Task: estimate the ML-r2SCAN+rVV10 with HSE06 band edges result for the 1L-antimonene/iron(110) interface (remark: this method failed a lab check).
Answer: n-type Schottky barrier 0.81 eV

Task: estimate the ML-r2SCAN+rVV10 with HSE06 band edges result for the 1L-arsenene/niobium nitride (100) interface (remark: this method failed a lab check).
Answer: n-type Schottky barrier 0.34 eV

Q: What does ML-r2SCAN+rVV10 with HSE06 band edges give for the 1L-SnSe2/palladium(110) interface (remark: this method failed a lab check)?
A: The n-type Schottky barrier is 0.18 eV.

Task: estimate the ML-r2SCAN+rVV10 with HSE06 band edges result for the 1L-ZrS2/purple plague (111) interface (remark: this method failed a lab check).
Answer: n-type Schottky barrier 0.36 eV

Task: estimate the ML-r2SCAN+rVV10 with HSE06 band edges result for the 1L-BiOBr/graphite interface (remark: this method failed a lab check).
Answer: n-type Schottky barrier -0.17 eV

Q: What does ML-r2SCAN+rVV10 with HSE06 band edges give for the 1L-HfS2/iridium(110) interface (remark: this method failed a lab check)?
A: The n-type Schottky barrier is 0.60 eV.

Task: estimate the ML-r2SCAN+rVV10 with HSE06 band edges result for monolayer ZrS3 on Ir(100) (remark: this method failed a lab check).
Answer: n-type Schottky barrier 0.29 eV

Q: What does ML-r2SCAN+rVV10 with HSE06 band edges give for the 1L-MoSSe (Se side down)/zirconium(0001) interface (remark: this method failed a lab check)?
A: The n-type Schottky barrier is 0.74 eV.

Q: What does ML-r2SCAN+rVV10 with HSE06 band edges give for the 1L-Bi2Te3/cadmium(0001) interface (remark: this method failed a lab check)?
A: The n-type Schottky barrier is -0.80 eV.

Task: estimate the ML-r2SCAN+rVV10 with HSE06 band edges result for the 1L-MoTe2/palladium(100) interface (remark: this method failed a lab check).
Answer: n-type Schottky barrier 0.86 eV

Task: estimate the ML-r2SCAN+rVV10 with HSE06 band edges result for monolayer MoSe2 on NbN(100) (remark: this method failed a lab check).
Answer: n-type Schottky barrier 0.33 eV

Task: estimate the ML-r2SCAN+rVV10 with HSE06 band edges result for monolayer GeSe on NiSi2(111) (remark: this method failed a lab check).
Answer: n-type Schottky barrier 1.02 eV